Within ML-r2SCAN and r2SCAN+rVV10, Ag3TaS4 in Pmn21, #31 is found to have an electronic contribution to the dielectric constant of 6.65.

a Hf3Si2/ZnS (110) stack was studied in ML-DFT (r2SCAN), where its interfacial energy per unit area (γ_int) equals 0.35 J m-2.